Neural-network predictions for possibly hypothetical materials (not first-principles results)

[ML-r2SCAN+rVV10] AgMg (110) deposited on anti-anatase-structured Mo2N (100) (remark: this method failed a lab check): ideal work of separation (W_sep) = 2.29 J/m²
[ML-r2SCAN+rVV10] Ba(110) on PbF2(111) (fluorite structure) (remark: this method failed a lab check): ideal work of separation (W_sep) = 1.43 J/m²
[ML-r2SCAN+rVV10] Bi (0001) deposited on ruthenium diboride-structured OsB2 (210) (remark: this method failed a lab check): ideal work of separation (W_sep) = 1.16 J/m²
[ML-r2SCAN+rVV10] Co (0001) deposited on tugarinovite-structured MoO2 (−101) (remark: this method failed a lab check): ideal work of separation (W_sep) = 1.87 J/m²
[ML-r2SCAN+rVV10] Mg (0001) deposited on A-type sesquioxide-structured La2O3 (0001) (remark: this method failed a lab check): ideal work of separation (W_sep) = 0.72 J/m²
[ML-r2SCAN+rVV10] Ta (110) deposited on monoclinic tungsten trioxide-structured WO3 (001) (remark: this method failed a lab check): ideal work of separation (W_sep) = 2.81 J/m²
[ML-r2SCAN+rVV10] Sc (0001) deposited on rock salt-structured NbC (001) (remark: this method failed a lab check): ideal work of separation (W_sep) = 3.31 J/m²
[ML-r2SCAN+rVV10] Ag (001) deposited on ruthenium diboride-structured OsB2 (210) (remark: this method failed a lab check): ideal work of separation (W_sep) = 2.28 J/m²
[ML-r2SCAN+rVV10] Ba (110) deposited on scheelite-structured BaWO4 (101) (remark: this method failed a lab check): ideal work of separation (W_sep) = 0.68 J/m²
[ML-r2SCAN+rVV10] Rh(001) on GaPO4(01−12) (berlinite structure) (remark: this method failed a lab check): ideal work of separation (W_sep) = 1.20 J/m²
[ML-r2SCAN+rVV10] CuZn(110) on RuSi(110) (caesium chloride structure) (remark: this method failed a lab check): ideal work of separation (W_sep) = 2.99 J/m²
[ML-r2SCAN+rVV10] Pb (111) deposited on scheelite-structured CaMoO4 (112) (remark: this method failed a lab check): ideal work of separation (W_sep) = 0.36 J/m²
[ML-r2SCAN+rVV10] Pb (001) deposited on rock salt-structured NbN (110) (remark: this method failed a lab check): ideal work of separation (W_sep) = 1.61 J/m²
[ML-r2SCAN+rVV10] TiN (001) deposited on C49-structured HfSi2 (111) (remark: this method failed a lab check): ideal work of separation (W_sep) = 1.44 J/m²
[ML-r2SCAN+rVV10] Nb (110) deposited on CrB-structured VB (101) (remark: this method failed a lab check): ideal work of separation (W_sep) = 4.76 J/m²
[ML-r2SCAN+rVV10] Ta (110) deposited on rutile-structured RuO2 (100) (remark: this method failed a lab check): ideal work of separation (W_sep) = 5.53 J/m²
[ML-r2SCAN+rVV10] Os (0001) deposited on rutile-structured SnO2 (100) (remark: this method failed a lab check): ideal work of separation (W_sep) = 2.21 J/m²
[ML-r2SCAN+rVV10] Cr (110) deposited on α-MoB-structured MoB (112) (remark: this method failed a lab check): ideal work of separation (W_sep) = 4.48 J/m²
[ML-r2SCAN+rVV10] TiN (001) deposited on FeB-structured TiSi (110) (remark: this method failed a lab check): ideal work of separation (W_sep) = 1.66 J/m²
[ML-r2SCAN+rVV10] Al (111) deposited on MoSi-terminated A15-structured Mo3Si (001) (remark: this method failed a lab check): ideal work of separation (W_sep) = 3.25 J/m²
[ML-r2SCAN+rVV10] Os (0001) deposited on fluorite-structured SrF2 (111) (remark: this method failed a lab check): ideal work of separation (W_sep) = 0.55 J/m²
[ML-r2SCAN+rVV10] V (110) deposited on β-YF3-structured YF3 (111) (remark: this method failed a lab check): ideal work of separation (W_sep) = 1.09 J/m²
[ML-r2SCAN+rVV10] Ni(111) on CaMoO4(001) (scheelite structure) (remark: this method failed a lab check): ideal work of separation (W_sep) = 0.93 J/m²
[ML-r2SCAN+rVV10] In (101) deposited on V-terminated A15-structured V3Si (111) (remark: this method failed a lab check): ideal work of separation (W_sep) = 2.57 J/m²
[ML-r2SCAN+rVV10] Os(0001) on Y2Si2O7(111) (thortveitite structure) (remark: this method failed a lab check): ideal work of separation (W_sep) = 1.16 J/m²
[ML-r2SCAN+rVV10] Ca (001) deposited on scheelite-structured SrMoO4 (001) (remark: this method failed a lab check): ideal work of separation (W_sep) = 1.29 J/m²
[ML-r2SCAN+rVV10] AgMg(110) on B-ended ScB2(0001) (aluminium diboride structure) (remark: this method failed a lab check): ideal work of separation (W_sep) = 3.38 J/m²
[ML-r2SCAN+rVV10] Au (111) deposited on scheelite-structured SrMoO4 (112) (remark: this method failed a lab check): ideal work of separation (W_sep) = 0.52 J/m²
[ML-r2SCAN+rVV10] Al3Sc (111) deposited on HfO2 (100) (polar orthorhombic hafnia type) (remark: this method failed a lab check): ideal work of separation (W_sep) = 1.43 J/m²
[ML-r2SCAN+rVV10] CoAl (110) deposited on B-terminated aluminium diboride-structured TiB2 (0001) (remark: this method failed a lab check): ideal work of separation (W_sep) = 4.61 J/m²
[ML-r2SCAN+rVV10] Cu(111) on B-ended TiB2(0001) (aluminium diboride structure) (remark: this method failed a lab check): ideal work of separation (W_sep) = 4.05 J/m²
[ML-r2SCAN+rVV10] CuAu (101) deposited on scheelite-structured PbWO4 (101) (remark: this method failed a lab check): ideal work of separation (W_sep) = 0.57 J/m²